At the ML-r2SCAN level, the (131) surface of K2CaSiO4 [Pca21] (from the bulk band edges) shows an E_vac − E_VBM of 4.5 eV. According to ML-r2SCAN with hybrid band edges, amorphous Nd0.6Si0.4O1.7 on Ge (remark: a learned potential made the glass; this method failed a lab check; 4f levels left out) has a conduction band offset (Nd0.6Si0.4O1.7 relative to Ge) of 3.2 eV. According to an ML model of a dielectric-dependent hybrid + spin-orbit coupling, La0.5Bi0.5InO3/PbZrO3 grown on SrZrO3(001) (remark: this method failed a lab check) has a conduction band offset (PbZrO3 relative to La0.5Bi0.5InO3) of -0.3 eV. According to an ML model of the study of a defect (r2SCAN, against HSE06's band edges), Co(Ge) in Sr4GeN4 [C2/c] (remark: further charges may be stable) has a ΔE_f of the defect at midgap under optimal growth conditions for its formation of 1.1 eV.